an ML model of a learned potential gives melt-quenched amorphous (Al₂O₃)₀.₂₃₃(SiO₂)₀.₄₇₉(Y₂O₃)₀.₁₃₇(SrO)₀.₁₅₁ a mass density (ρ) of 3.35 g/cm³.
an ML model of a learned potential gives melt-quenched amorphous (SiO₂)₀.₉₇₄(Sc₂O₃)₀.₀₂₆ a mass density (ρ) of 2.22 g/cm³.
an ML model of a learned potential predicts that melt-quenched amorphous (Al₂O₃)₀.₃₉₈(Sc₂O₃)₀.₂₉₇(MgO)₀.₃₀₅ has a mass density (ρ) of 3.29 g/cm³.
an ML model of a learned potential predicts that amorphous Ge44As21S35 has a mass density (ρ) of 3.96 g/cm³.
an ML model of a learned potential predicts that melt-quenched amorphous Ga₇Ge₆As₂₃Se₆₄ (at.%) has a mass density (ρ) of 4.26 g/cm³.
an ML model of a learned potential predicts that amorphous As72Al28 oxynitride with 23% N has a mass density (ρ) of 3.77 g/cm³.
an ML model of a learned potential predicts that melt-quenched amorphous (SiO₂)₀.₅₅(MgO)₀.₄₅ has a mass density (ρ) of 2.55 g/cm³.
an ML model of a learned potential gives melt-quenched amorphous (SiO₂)₀.₄₆₃(Y₂O₃)₀.₂₂(SrO)₀.₃₁₇ a mass density (ρ) of 4.05 g/cm³.
an ML model of a learned potential gives melt-quenched amorphous (SiO₂)₀.₆₂₇(La₂O₃)₀.₁₃₆(TiO₂)₀.₁₈₉(Ta₂O₅)₀.₀₄₇ a mass density (ρ) of 3.94 g/cm³.
an ML model of a learned potential gives amorphous Sb22Te78 a mass density (ρ) of 6.09 g/cm³.
an ML model of a learned potential predicts that melt-quenched amorphous Si₀.₄₇Al₀.₃₃Y₀.₂O₁.₅₈₃N₀.₁₀₁ has a mass density (ρ) of 3.11 g/cm³.
an ML model of a learned potential gives melt-quenched amorphous Ga₆Ge₂₁Sb₁₁Te₆₂ (at.%) a mass density (ρ) of 5.54 g/cm³.
an ML model of a learned potential gives amorphous Ge38Sb15Te37Se10 a mass density (ρ) of 5.45 g/cm³.
an ML model of a learned potential predicts that melt-quenched amorphous As₂₂S₇₈ (at.%) has a mass density (ρ) of 2.50 g/cm³.
an ML model of a learned potential gives melt-quenched amorphous Si₀.₇₁Y₀.₁₇Sr₀.₁₂O₀.₉₉₃N₀.₅₃₅ a mass density (ρ) of 3.37 g/cm³.
an ML model of a learned potential gives melt-quenched amorphous Ge₃₉Si₁₂As₁₂Se₃₇ (at.%) a mass density (ρ) of 4.35 g/cm³.
an ML model of a learned potential gives amorphous Ga37Se47Te16 a mass density (ρ) of 4.70 g/cm³.
an ML model of a learned potential predicts that melt-quenched amorphous Ge₃₉Si₁₅S₃O₄₃ (at.%) has a mass density (ρ) of 3.45 g/cm³.
an ML model of a learned potential gives amorphous As43Ge17Se40 a mass density (ρ) of 4.34 g/cm³.
an ML model of a learned potential gives amorphous Mg59La29Al12 oxide a mass density (ρ) of 4.28 g/cm³.
an ML model of a learned potential predicts that melt-quenched amorphous Si₀.₅₅Sc₀.₄₅O₀.₉₆₃N₀.₅₄₂ has a mass density (ρ) of 3.20 g/cm³.
an ML model of a learned potential predicts that melt-quenched amorphous Si₀.₆₄Ta₀.₂₃Y₀.₁₃O₁.₄₉₁N₀.₃₇₃ has a mass density (ρ) of 4.11 g/cm³.
an ML model of a learned potential gives melt-quenched amorphous Ga₃₁As₉Se₆₀ (at.%) a mass density (ρ) of 4.49 g/cm³.
an ML model of a learned potential predicts that melt-quenched amorphous Ge₀.₆₉Al₀.₃₁O₁.₅₈₁N₀.₁₇₆ has a mass density (ρ) of 3.42 g/cm³.